# Learned estimates of DFT results for materials that may not exist

ML-r2SCAN, quasi-harmonic to first order run on FeIr7 in Im-3m finished: mean linear thermal expansion coefficient at 300 K from r2SCAN = 6.8 ×10⁻⁶ K⁻¹
ML-DFT (r2SCAN) run on Hf3YN4 in Immm finished: intrinsic resistivity at 300 K = 16.3 μΩ·cm
ML-r2SCAN+rVV10 with HSE06 band edges run on NbSe2(0001)/KAgO(110) Schottky contact (remark: this method failed a lab check) finished: Ec − EF at the interface = 2.12 eV
ML-r2SCAN+rVV10 run on RaSrCa2Sb2O in I4mm finished: hole effective mass = 0.35 m_0
ML-r2SCAN, quasi-harmonic to first order run on Sr2TiGeO5 in P1 finished: mean linear thermal expansion coefficient at 300 K from r2SCAN = 10.9 ×10⁻⁶ K⁻¹
ML-r2SCAN with HSE06 band edges run on Pt7Cu/InAs(001) interface (remark: this method failed a lab check) finished: Ec − EF at the interface = -0.30 eV
ML-hybrid DFT (HSE06) run on Al2GeTe in R-3m finished: formation energy per atom = -0.22 eV/atom
ML-HSE06 with spin–orbit coupling run on InP/GaSb0.5625As0.4375 heterostructure, (001) orientation, at the in-plane lattice constant of AlSb (remark: this method failed a lab check) finished: conduction band lineup (GaAs0.4375Sb0.5625 measured from InP) = 0.00 eV
ML-DFT (r2SCAN) run on dialuminium titanium pentaoxide in Pnma finished: εs = 15.7
ML-r2SCAN+U run on Mg5O4(BiO4)2 in C2 finished: G-modulus = 48.4 GPa
ML-DFT (r2SCAN) run on ordered TiGe0.5Si1.5 in Pmma finished: Drude plasma energy ħΩ_p = 3.18 eV
ML-DFT (r2SCAN) run on BaGaNbO5 in C2/c finished: εs = 33.6